crystal	space group	theory	result
Ni12LaB6	R-3m	ML-r2SCAN, quasi-harmonic to first order	mean linear thermal expansion coefficient at room temperature from r2SCAN 9.1 ppm/°C
Y7SrB16C4	R-3m	ML-r2SCAN, quasi-harmonic to first order	mean linear thermal expansion coefficient at room temperature from r2SCAN 6.4 ppm/°C
Co4MnGa	Amm2	ML-r2SCAN, quasi-harmonic to first order	mean linear thermal expansion coefficient at room temperature from r2SCAN 11.3 ppm/°C
LaScC2	P21/m	ML-r²SCAN	orientation-averaged linear expansion coefficient α(300 K) 8.0 ppm/°C
SnN2	P-6m2	ML-r2SCAN, quasi-harmonic to first order	mean linear thermal expansion coefficient at room temperature from r2SCAN 6.7 ppm/°C
AgNbAl2Te4	I-4	ML-r2SCAN+rVV10	orientation-averaged linear expansion coefficient α(300 K) 6.2 ppm/°C
MnYbC	Pmmm	ML-r2SCAN, quasi-harmonic to first order	mean linear thermal expansion coefficient at room temperature from r2SCAN 8.7 ppm/°C
Ga8Ag12Sb5	Pm	ML-r2SCAN, quasi-harmonic to first order	mean linear thermal expansion coefficient at room temperature from r2SCAN 21.2 ppm/°C
Ta2Ca4O9	P-3c1	ML-r2SCAN, quasi-harmonic to first order	mean linear thermal expansion coefficient at room temperature from r2SCAN 8.0 ppm/°C
SbAlO4	I41/amd	ML-r²SCAN	orientation-averaged linear expansion coefficient α(300 K) 4.6 ppm/°C
Mg3As4O9	R-3	ML-r²SCAN	orientation-averaged linear expansion coefficient α(300 K) 8.6 ppm/°C
Ga2BiO5	Pnma	ML-r2SCAN+rVV10, quasi-harmonic to first order	mean linear thermal expansion coefficient at room temperature from r2SCAN 5.9 ppm/°C
RuCuO5	Cmcm	ML-r2SCAN, quasi-harmonic to first order	mean linear thermal expansion coefficient at room temperature from r2SCAN 14.5 ppm/°C
Sr2TiO4 (strontium orthotitanate)	I4/mmm	ML-r2SCAN, quasi-harmonic to first order	mean linear thermal expansion coefficient at room temperature from r2SCAN 11.4 ppm/°C
columbite-type magnesium niobate	-	ML-r2SCAN, quasi-harmonic to first order	mean linear thermal expansion coefficient at room temperature from r2SCAN 6.4 ppm/°C
Sn3CeO8	P1	ML-r²SCAN	orientation-averaged linear expansion coefficient α(300 K) 5.4 ppm/°C
Nb4Al2MgO10	Pnnm	ML-r2SCAN, quasi-harmonic to first order	mean linear thermal expansion coefficient at room temperature from r2SCAN 4.7 ppm/°C
ZnMg2Sr3Si3S12	P31	ML-r2SCAN+rVV10, quasi-harmonic to first order	mean linear thermal expansion coefficient at room temperature from r2SCAN 11.9 ppm/°C
NiMgF4	I41md	ML-r2SCAN+U	orientation-averaged linear expansion coefficient α(300 K) 10.1 ppm/°C
Ag3Ti6Sc5B3	P4/nmm	ML-r²SCAN	orientation-averaged linear expansion coefficient α(300 K) 9.1 ppm/°C
HfGeVN4	Fmm2	ML-r2SCAN, quasi-harmonic to first order	mean linear thermal expansion coefficient at room temperature from r2SCAN 5.6 ppm/°C
TaB (tantalum monoboride)	Pnma	ML-r²SCAN	orientation-averaged linear expansion coefficient α(300 K) 4.8 ppm/°C
Zr2Se3O	R3m	ML-r2SCAN+rVV10	orientation-averaged linear expansion coefficient α(300 K) 10.5 ppm/°C
Ga6Te3Se4S2	Pc	ML-r²SCAN	orientation-averaged linear expansion coefficient α(300 K) 9.8 ppm/°C